Estimates, from a fitted model

ML-estimated formation enthalpy [eV/atom]
FeLa3TeBr16 = -1.46
Cu2Sn = -0.05
AgNdF4 = -3.25
NiLi2Te2H2O8 = -1.45
P213 GeOs = -0.09
B2Pd = -0.13
Al3Ce5 = -0.39
ZnSc2O4 = -3.33
Ga0.6Al0.4Sb2 = -0.17
AuRu3 = 0.17
NaTmF4 = -3.99
TaYbDyHO5 = -3.11
Au2Hf (P6/mmm, hexagonal) = -0.60
tellurium dibromide (TeBr2) (Pnma, orthorhombic) = -0.32
Ir2Ni3F14 = -1.85
Ca2Si3MoO10 = -3.03
Ba0.08Sr0.92O = -3.04
Be2Y2O5 = -3.55
Ga2Mg3H12 = -0.05
ordered Cs0.5Na0.5Cl = -2.21
MgCuBi2 = -0.11
GaCd3Cs3Cl12 = -1.71
silver tellurate (Ag2TeO4) = -0.75
Ti2Ta = -0.02